Estimated by a model fitted to DFT

Task: estimate the estimated r2SCAN+rVV10 result for Tl₂O(0001) deposited on MgV₂O₆(001).
Answer: work of separation 0.29 J/m²

Task: estimate the estimated r2SCAN+rVV10 result for Ni₃Ge(100) deposited on NiSi(001).
Answer: work of separation 4.71 J/m²

Q: What does estimated r2SCAN+rVV10 give for PdTe(101̄0) deposited on KErS₂(101̄4) (remark: this method failed a lab check: work of separation)?
A: The work of separation is 0.4 J/m².

Q: What does estimated r2SCAN+rVV10 give for Ag(111) deposited on Pt₂Si(101)?
A: The work of separation is 2.29 J/m².

Task: estimate the estimated r2SCAN+rVV10 result for Pd₄S(001) deposited on NbGa₃(112).
Answer: work of separation 3.7 J/m²

Q: What does estimated r2SCAN+rVV10 give for TaAs₂(101̄) deposited on Zr(0001)?
A: The work of separation is 3.27 J/m².

Task: estimate the estimated r2SCAN+rVV10 result for PtSe₂(0001) deposited on FeSi(100) (remark: this method failed a lab check: work of separation).
Answer: work of separation 1.41 J/m²

Task: estimate the estimated r2SCAN+rVV10 result for Ni₂In₃(0001) deposited on MoSe₂(0001) (remark: this method failed a lab check: work of separation).
Answer: work of separation 0.52 J/m²

Task: estimate the estimated r2SCAN+rVV10 result for the ZnF₂(100) (rutile structure)–Ag(111) interface (remark: this method has passed no lab check, and failed one on pairs that react).
Answer: work of separation 0.46 J/m²

Task: estimate the estimated r2SCAN+rVV10 result for NiAl(110) on MgAl2O4(001) (spinel structure) (remark: this method failed a lab check: a work of adhesion's change between two substrates).
Answer: work of separation 0.62 J/m²

Q: What does estimated r2SCAN+rVV10 give for HfGe₂(010) deposited on Dy(101̄0)?
A: The work of separation is 3 J/m².

Task: estimate the estimated r2SCAN+rVV10 result for CuAu(110) deposited on V₂O₅(001) (remark: this method failed a lab check: work of separation).
Answer: work of separation 0.89 J/m²

Q: What does estimated r2SCAN+rVV10 give for FeSn(101̄0) deposited on K₂Se(111) (remark: this method failed a lab check: work of separation)?
A: The work of separation is 0.58 J/m².

Q: What does estimated r2SCAN+rVV10 give for CoCr₂O₄(100) deposited on RuS₂(100)?
A: The work of separation is 1.57 J/m².

Q: What does estimated r2SCAN+rVV10 give for the SiO₂(101) (α-cristobalite structure)–Pb(001) interface (remark: this method failed a lab check: a work of adhesion's change between two substrates)?
A: The work of separation is 0.22 J/m².

Q: What does estimated r2SCAN+rVV10 give for Co₂MnSi(110) deposited on ScSe(100)?
A: The work of separation is 2.08 J/m².

Q: What does estimated r2SCAN+rVV10 give for P21/m HfSe3(001) on Fm-3m K2S(110)?
A: The work of separation is 0.42 J/m².

Task: estimate the estimated r2SCAN+rVV10 result for P63/mmc V2AlC(0001) on R-3m Ba3Nb2O8(0001) (remark: this method failed a lab check: work of separation).
Answer: work of separation 1.3 J/m²

Task: estimate the estimated r2SCAN+rVV10 result for I41md NbP(101) on Fm-3m TaC(100).
Answer: work of separation 2.15 J/m²

Q: What does estimated r2SCAN+rVV10 give for Ti₃Al(101̄0) deposited on HfH₂(101)?
A: The work of separation is 3.18 J/m².

Q: What does estimated r2SCAN+rVV10 give for VB(010) deposited on MgGeP₂(101) (remark: this method failed a lab check: work of separation)?
A: The work of separation is 2.93 J/m².

Q: What does estimated r2SCAN+rVV10 give for MgPd(110) deposited on RbNdSe₂(101̄4) (remark: this method failed a lab check: work of separation)?
A: The work of separation is 0.89 J/m².

Task: estimate the estimated r2SCAN+rVV10 result for the MoSi-terminated Mo₃Si(001) (A15 structure)–Al(001) interface (remark: this method has passed no lab check, and failed one on pairs that react).
Answer: work of separation 2.96 J/m²

Q: What does estimated r2SCAN+rVV10 give for MgIn₂S₄(100) deposited on BiOF(001)?
A: The work of separation is 0.37 J/m².

Task: estimate the estimated r2SCAN+rVV10 result for HfB₂(0001) deposited on V₂O₅(001) (remark: this method failed a lab check: work of separation).
Answer: work of separation 4.81 J/m²

Task: estimate the estimated r2SCAN+rVV10 result for Pm-3n Nb3Pt(110) on Fm-3m Pt(110).
Answer: work of separation 5.73 J/m²

Q: What does estimated r2SCAN+rVV10 give for Cmcm LaRh(111) on Pm-3m YPd3(100)?
A: The work of separation is 2.96 J/m².

Task: estimate the estimated r2SCAN+rVV10 result for V₃B₂(201) deposited on SrTiO₃(100) (remark: this method failed a lab check: work of separation).
Answer: work of separation 2.32 J/m²

Task: estimate the estimated r2SCAN+rVV10 result for MnIr(112) deposited on HoS(100).
Answer: work of separation 2.46 J/m²

Task: estimate the estimated r2SCAN+rVV10 result for YSi(010) deposited on Pt₂Si(101).
Answer: work of separation 2.72 J/m²

Q: What does estimated r2SCAN+rVV10 give for As(0001) deposited on RuAl₂(111) (remark: this method failed a lab check: work of separation)?
A: The work of separation is 1.3 J/m².

Task: estimate the estimated r2SCAN+rVV10 result for CuSe₂(001) deposited on PbTe(110) (remark: this method failed a lab check: work of separation).
Answer: work of separation 0.5 J/m²